Estimates, from a fitted model

Each compound, then its ML-estimated room-temperature thermal conductivity [W/mK]
W3N2O14 2.63
Mg0.85Ba0.15Zn3S4 3.34
CsY0.9Lu0.1F4 1.54
AuSi2 16.2
Zn0.96Li0.04O 21.6
CeZr4P12 3.91
SrGa2GeSe6 0.70
RbYb0.7Sm0.3S2 1.57
Na9ZrTlS7 1.09
Sr2TiPtO6 4.27
Mg6Sn4O13 9.6
NaAg5Se3 0.258
Cd5Sn5As4P6 3.68
antimony(V) bromide (SbBr5) 0.79
ScCoAs 3.94
Ga2Fe 3.23
Li2MgGe 3.43
Sn0.8Pb0.2S 0.63
Hf2CuP3 12.0
Cs4Fe2Se5 0.93
BeBiSe 3.99
CrPd2 32.7
RbMgSn 1.50
Cu3VO3.67Te0.33 1.41